Estimates for ideal, clean interfaces

[ML-predicted r²SCAN+rVV10] Pt(111) on Ti-terminated Ti3SiC2(0001) (remark: this method has passed no lab check, and failed one on pairs that react): work of separation = 6.2 J/m²
[ML-predicted r²SCAN+rVV10] Fd-3m Bi2Ir2O7(100) on P4/mbm YB4(001): work of separation = 3.8 J/m²
[ML-predicted r²SCAN+rVV10] Fm-3m BaSe(100) on I4/mmm CaO2(001): work of separation = 0.6 J/m²
[ML-predicted r²SCAN+rVV10] P63/mmc PdTe(10-11) on Im-3m Ta(110): work of separation = 3.1 J/m²
[ML-predicted r²SCAN+rVV10] I-4 Ni3P(101) on Pm-3m LaCd(110): work of separation = 3 J/m²
[ML-predicted r²SCAN+rVV10] C2/m Ni3Sn4(100) on Fm-3m LiCl(100) (remark: this method failed a lab check: work of separation): work of separation = 0.6 J/m²
[ML-predicted r²SCAN+rVV10] I4/mmm WSi2(101) on P-3m1 SrMg2Sb2(0001) (remark: this method failed a lab check: work of separation): work of separation = 1.4 J/m²
[ML-predicted r²SCAN+rVV10] Pm-3m PrCd(100) on P6/mmm TaB2(0001): work of separation = 3.8 J/m²
[ML-predicted r²SCAN+rVV10] I4/mcm Zr2Si(211) on P63mc CdSe(10-10) (remark: this method failed a lab check: work of separation): work of separation = 1.7 J/m²
[ML-predicted r²SCAN+rVV10] P6/mmm LaGa2(0001) on Pnnm Pd2B(101): work of separation = 3 J/m²
[ML-predicted r²SCAN+rVV10] P63/mmc Sm(0001) on Cc Ga2S3(010) (remark: this method failed a lab check: work of separation): work of separation = 2.4 J/m²
[ML-predicted r²SCAN+rVV10] R3m GeTe(11-20) on Fd-3m Ca2Nb2O7(110): work of separation = 0.4 J/m²
[ML-predicted r²SCAN+rVV10] P63/mmc CuS(0001) on Fm-3m NdTe(100): work of separation = 1.8 J/m²
[ML-predicted r²SCAN+rVV10] Fm-3m VH2(111) on R-3m RbTbS2(0001) (remark: this method failed a lab check: work of separation): work of separation = 0.2 J/m²
[ML-predicted r²SCAN+rVV10] Fm-3m La(100) on P-4m2 Si3Ge(112) [diamond structure (110)] (remark: this method failed a lab check: work of separation): work of separation = 2.8 J/m²
[ML-predicted r²SCAN+rVV10] C2/c Ba2ZnO3(001) on Ibam SiSe2(110): work of separation = 0.4 J/m²
[ML-predicted r²SCAN+rVV10] Im-3m Na(100) on Pm-3m ThRh3(111): work of separation = 1.3 J/m²
[ML-predicted r²SCAN+rVV10] Im-3m Nb(110) on I41/amd Mo2N(101): work of separation = 4.7 J/m²
[ML-predicted r²SCAN+rVV10] P-3m1 TiSe2(0001) on P4/mbm Mo3B2(110): work of separation = 2.3 J/m²
[ML-predicted r²SCAN+rVV10] Fm-3m Co(110) on P3121 B2O3(01-11) (remark: this method failed a lab check: work of separation): work of separation = 0.5 J/m²
[ML-predicted r²SCAN+rVV10] CuPd(110) on BaO-ended BaSnO3(001) (cubic perovskite structure) (remark: this method failed a lab check: a work of adhesion's change between two substrates): work of separation = 0.9 J/m²
[ML-predicted r²SCAN+rVV10] P4/mmm PdHg(101) on R-3m RbLuS2(10-11) (remark: this method failed a lab check: work of separation): work of separation = 0.5 J/m²
[ML-predicted r²SCAN+rVV10] P-31m Ta2N(0001) on Cmce Ga(001): work of separation = 3.6 J/m²
[ML-predicted r²SCAN+rVV10] Pm-3m ZrRh3(111) on R-3m Ba3V2O8(0001) (remark: this method failed a lab check: work of separation): work of separation = 1.2 J/m²
[ML-predicted r²SCAN+rVV10] Immm Ti3B4(001) on Im-3m W(110): work of separation = 4.1 J/m²
[ML-predicted r²SCAN+rVV10] P6/mmm NbB2(10-11) on P4/mbm Mo3B2(201): work of separation = 4.5 J/m²
[ML-predicted r²SCAN+rVV10] P63/mmc Cd(10-11) on R-3m Ca2AsI(10-11) (remark: this method failed a lab check: work of separation): work of separation = 0.7 J/m²
[ML-predicted r²SCAN+rVV10] P4/mmm Ba2Nb5O9(001) on P63/mmc TiSe(10-10): work of separation = 0.8 J/m²
[ML-predicted r²SCAN+rVV10] Pm-3m LaMg(110) on Pnma Sr2Sn(100) (remark: this method failed a lab check: work of separation): work of separation = 1 J/m²
[ML-predicted r²SCAN+rVV10] I41md TaP(103) on P2/c InNbO4(110) (remark: this method failed a lab check: work of separation): work of separation = 1.1 J/m²
[ML-predicted r²SCAN+rVV10] R3m MoS2(0001) on R-3 CaSnO3(10-14): work of separation = 0.4 J/m²
[ML-predicted r²SCAN+rVV10] P63/mmc Be(10-10) on P4/mmm FePt(100): work of separation = 5.2 J/m²